# Learned estimates of DFT results for possibly hypothetical materials (not calculations)

Calculations on Ti3MoS6 (titanium molybdenum sulfide) in #148 with ML-DFT (r2SCAN) yield a shear modulus of elasticity of 59 GPa.
Calculations on the Pd-Al-Ta compound PdAlTa in #111 with ML-DFT (r2SCAN) yield a shear modulus of elasticity of 75 GPa.